Surrogate-model predictions

At the ML-estimated hybrid DFT (HSE06) level, a N_O-W_Zr pair in m-zirconium dioxide shows a pairing energy (E_F = E_v + E_g/2, energy released on pairing) of 1.28 eV.

At the ML-estimated hybrid DFT (HSE06) level, migration of the iron interstitial in wurtzite aluminum nitride (charge state +1) shows a migration barrier of 1.23 eV.

At the ML-DFT (r2SCAN) level, Va_Al-mediated Si_Al diffusion in zinc-blende aluminum arsenide (charge state -2) shows a migration barrier of 2.4 eV.

According to ML-hybrid DFT (HSE06), an Al_B-La_B pair in c-boron arsenide (remark: shallow levels aren't counted) has a (1+/0) charge transition level below the CBM of 1.82 eV.

According to surrogate DFT (r2SCAN), Sb migration by the interstitial mechanism in GaP (F-43m) (zinc-blende, charge +2) has a migration barrier of 1.25 eV.

At the ML-predicted hybrid DFT (HSE06) level, an Ag_Si-Zr_Si pair in diamond cubic silicon (remark: shallow levels aren't counted) shows a (0/1−) charge transition level above the VBM of 0.68 eV.

According to surrogate hybrid DFT (HSE06), a Li_Al-P_Al pair in alpha-aluminum oxide (R-3c) has a pairing energy ((Li_Al-P_Al)^2- from Li_Al^2- + P_Al^0, energy released on pairing) of 0.38 eV.

At the ML-hybrid DFT (HSE06) level, Al on C's site next to In on C's site in 4H-SiC (P63mc) shows a pairing energy (neutral pair from neutral constituents, energy released on pairing) of 1.16 eV.

At the ML-predicted hybrid DFT (HSE06) level, a Sn_Y-Zr_Y pair in cubic yttria (remark: shallow levels aren't counted) shows a (2−/3−) charge transition level above the VBM of 5.64 eV.

At the estimated hybrid DFT (HSE06) level, a Li_Sr-N_O pair in tetragonal STO (remark: shallow levels aren't counted) shows a (6+/4+) charge transition level above the VBM of 0.66 eV.

At the surrogate hybrid DFT (HSE06) level, a P_O-Y_Sc pair in C-type scandia (remark: shallow levels aren't counted) shows a (1+/1−) charge transition level below the CBM of 2.97 eV.

At the ML-hybrid DFT (HSE06) level, Ga on As's site next to La on Ga's site in zinc-blende GaAs (F-43m) (remark: shallow levels aren't counted) shows a (1−/2−) charge transition level above the VBM of 0.91 eV.

According to surrogate hybrid DFT (HSE06), a C_As-Re_Ga pair in CuAu-I ordered GaInAs2 (atomically ordered alloy) (remark: shallow levels aren't counted) has a (1+/0) charge transition level above the VBM of 0.45 eV.

At the surrogate hybrid DFT (HSE06) level, a F_i-K_i pair in diamond-cubic germanium shows a pairing energy (neutral pair from neutral constituents, energy released on pairing) of 1.33 eV.

According to ML-estimated hybrid DFT (HSE06), a B_Si-Nb_Si pair in α-quartz silica has a pairing energy (neutral pair from neutral constituents, energy released on pairing) of 4.19 eV.

At the surrogate DFT (r2SCAN) level, Va_Y-mediated Nb_Y diffusion in rhombohedral yttrium oxyfluoride (charge state -1) shows a migration barrier of 3.47 eV.

At the surrogate hybrid DFT (HSE06) level, a Be_Si-Lu_Si pair in hafnon (hafnium silicate) shows a pairing energy ((Be_Si-Lu_Si)^2- from Be_Si^1- + Lu_Si^1-, energy released on pairing) of 0.33 eV.

At the ML-predicted hybrid DFT (HSE06) level, a Co_i-H_i pair in anatase titanium dioxide (I4_1/amd) (remark: shallow levels aren't counted) shows a (4+/3+) charge transition level above the VBM of 1.42 eV.

According to estimated hybrid DFT (HSE06), an As_Si-S_N pair in β-silicon nitride has a pairing energy (neutral pair from neutral constituents, energy released on pairing) of 3.64 eV.

At the ML-predicted hybrid DFT (HSE06) level, a Si_Ga-Mn_i pair in monoclinic gallium(III) oxide (remark: shallow levels aren't counted) shows a (4+/3+) charge transition level above the VBM of 1.14 eV.

At the surrogate hybrid DFT (HSE06) level, a pair made of tin on the zinc site and boron on the zinc site in zinc monoxide (ZnO) (remark: shallow levels aren't counted) shows a (3+/1+) charge transition level above the VBM of 1.9 eV.

According to ML-predicted hybrid DFT (HSE06), a Sb_Zr-Y_Zr pair in HfZrO4 (HZO) (Pc) (atomically ordered alloy) has a pairing energy (neutral pair from neutral constituents, energy released on pairing) of 3.92 eV.

At the surrogate hybrid DFT (HSE06) level, a Si_C-Te_C pair in C (carbon) (Fd-3m) (remark: shallow levels aren't counted) shows a (2+/1+) charge transition level above the VBM of 2.78 eV.

At the ML-predicted hybrid DFT (HSE06) level, an In_Mg-Cu_i pair in rock-salt magnesium oxide (remark: shallow levels aren't counted) shows a (2+/0) charge transition level above the VBM of 5.16 eV.